Surrogate-model predictions

crystal; symmetry; case; theory; result
β-Si3N4; -; empty Si lattice site as a nearest neighbour of the Ta-on-Si substitution; ML-predicted HSE06; binding energy of the pair in charge state -3 3.59 eV
monoclinic HfO2; P21/c; Cu on Hf's site next to I on O's site; ML-predicted HSE06; complex binding energy for total charge +6 3.74 eV
cubic BN; -; one S atom in place of a host N atom and one La atom in place of a host B atom on neighbouring sites; ML-estimated HSE06; binding energy (positive if they attract) (La_B(0) + S_N(+1) + 2 e⁻ → La_B–S_N(-1)) 0.2 eV
wurtzite AlN; -; 1NN complex of one Ta atom in place of a host Al atom with a vacant N site; estimated HSE06; energy released by the reaction Ta_Al(+2) + v_N(+2) → Ta_Al–v_N(+4) -1.6 eV
α-Al2O3; -; C-on-O substitution with the Cu_i defect as its nearest neighbour; estimated HSE06; binding energy associated with C_O(+2) + Cu_i(+1) → C_O–Cu_i(+3) 0.5 eV
monoclinic ZrO2; P21/c; Cu on Zr's site next to interstitial vanadium (V, which isn't a vacancy); ML-estimated HSE06 hybrid DFT; pair binding energy (positive if bound) for neutral pair from neutral constituents 7.05 eV
diamond cubic Si; -; complex of potassium in an interstitial position and vanadium in an interstitial position; surrogate HSE06; E_bind (energy released on pairing) for K(i)^{•} + vanadium(i)^{×} + e⁻ -> (K(i)–vanadium(i))^{×} 0.5 eV
rutile SnO2; P42/mnm; C on O's site next to F on O's site; ML-estimated HSE06; binding energy with pair and constituents neutral 1.46 eV
monoclinic Ga2O3; -; complex of an extra Cu atom between lattice sites and the O monovacancy at nearest-neighbour separation; ML-estimated HSE06; binding energy evaluated at the conduction band's bottom 1.03 eV
rhombohedral LaAlO3; -; C_O-Hf_Al pair; ML-HSE06; charge-neutral pair binding energy 2.88 eV
HfZrO4; Pc; Ta_Hf-W_Zr pair, an ordered alloy; estimated HSE06; binding energy of the complex formed via Ta_Hf(0) + W_Zr(-3) → Ta_Hf–W_Zr(-3) 0.61 eV
Si2N2O; Cmc21; complex of Li at a Si site and a H atom at an interstitial site; ML-estimated HSE06; pair binding energy (Li_Si(-1) + H_i(+1) → Li_Si–H_i(0)) 2.38 eV
bixbyite In2O3; Ia-3; first-neighbour pair formed by Al at a site normally held by In and one K atom in place of a host In atom; ML-estimated HSE06; binding energy in the neutral charge state 0.85 eV
3C-SiC; F-43m; 1NN complex of Te on the Si sublattice with the In-on-Si substitution; estimated HSE06; binding energy with pair and constituents neutral 2.7 eV
zinc-blende GaP; F-43m; Al_Ga-Zr_Ga complex; estimated HSE06; binding energy with the Fermi level at the valence band's top 0.03 eV
bixbyite Sc2O3; -; Al_Sc-Na_i pair; estimated HSE06; complex binding energy with E_F at mid-gap 0.43 eV
rock-salt MgO; -; F_i interstitial beside S on the O site; ML-estimated HSE06; complex binding energy for total charge -1 0.38 eV
wurtzite ZnO; P63mc; Ca_Zn substitutional defect as a nearest neighbour of N at a site normally held by O; estimated HSE06; binding energy evaluated at the valence band's top 0.17 eV
α-quartz SiO2; -; extra Li atom between lattice sites next to the V_O defect; ML-HSE06; energy lowering upon pairing, v_O(0) + Li_i(+1) → v_O–Li_i(+1) -0.11 eV
zinc-blende GaAs; F-43m; Ca at a Ga site next to O in place of one As atom; ML-estimated HSE06; reaction energy gain for Ca_Ga(-1) + O_As(+1) → Ca_Ga–O_As(0) 1.57 eV
wurtzite GaN; P63mc; complex of an extra, interstitial lithium atom and an extra, interstitial nitrogen atom; ML-predicted HSE06; binding energy with the Fermi level at the valence band's top -0.71 eV
SiGe, ordered as zinc blende (the real alloy is random); -; As_Si substitutional defect immediately neighbouring the Mg_Ge substitutional defect; estimated HSE06; reaction energy gain for As_Si(+1) + Mg_Ge(-2) → As_Si–Mg_Ge(-1) 1.2 eV
cubic C; Fd-3m; complex of H in an interstitial position and substitutional vanadium; surrogate HSE06 hybrid DFT; pairing energy (neutral defects, positive = bound) 1.9 eV
cuprite Cu2O; -; Be on Cu's site next to a vacancy of O; ML-estimated HSE06; stabilization energy of the pair in Be_Cu(0) + v_O(0) → Be_Cu–v_O(0) 0.18 eV